Properties predicted by machine learning for known or invented materials.

Crystal  Symmetry  System  Functional  Remark  Result
Ta5C3  Pbca  -  ML-r2SCAN  -  estimated band gap 0.00 eV
Gd4LuSc7Ti3O24  P-1  -  ML-r2SCAN  without LO-TO splitting  highest zone-center phonon 736 cm⁻¹
NiZn3O4  Pnma  -  ML-r²SCAN, quasi-harmonic to first order  -  mean linear thermal expansion at 300 K by r2SCAN 4.3 10⁻⁶/K
stack with a mixed oxide of tellurium (75%) and titanium (25%) between amorphous SiO2 and amorphous HfO2  -  -  ML-r2SCAN  a learned potential made the glass; this method failed a lab check; the HfO2 is largely crystalline  threshold shift -0.784 V
amorphous As15Si7Te67Se11  -  -  an ML model of a learned potential  -  density 5.18 g/cm³
spinel Er2MgSe4  -  bromine substituting for selenium  ML-HSE06  further charges may be stable; 4f levels left out  transition level above valence band (+1/0) 2.17 eV
SiTeSe  P21/c  Se on Te's site  ML-r²SCAN with HSE06 band edges  further charges may be stable  transition level above valence band (+1/0) 0.01 eV
amorphous GeSbSe (atomic ratio Ge:Sb:Se = 4:34:62)  -  -  ML-r²SCAN+rVV10  a learned potential made the glass  density 5.07 g/cm³
Li2BaZn2Te4  R-3m  -  ML-DD-r²SCANH with spin-orbit coupling  -  estimated band gap 2.10 eV
Y5Sn3/Ge(111)  -  -  ML-r²SCAN with HSE06 band edges  this method failed a lab check  electron barrier 0.42 eV
film of hexagonal Zr5Al3C(10-10) on cubic NbO(100)  -  -  ML-r²SCAN+rVV10  this method failed a lab check  work of separation 3.33 J/m²
In0.625Al0.375As–Hg0.4375Zn0.125Mg0.4375Se heterointerface grown on InP(001)  -  -  ML-HSE06 + SOC  this method failed a lab check  electron barrier from the first layer into the second -0.40 eV
film of fcc Pt(111) on α-CdP2(100)  -  -  ML-r²SCAN+rVV10  this method failed a lab check  work of separation 2.25 J/m²
Y3AgIn  P-3m1  -  ML-r2SCAN  -  shear modulus 27.6 GPa
RbCeCuSe3  Cmcm  -  ML-HSE06  -  estimated band gap 1.55 eV
amorphous Al27.7P8.8O63.5  -  -  ML-r²SCAN with HSE06's shift  a learned potential made the glass; this method failed a lab check  estimated Tauc gap 6.30 eV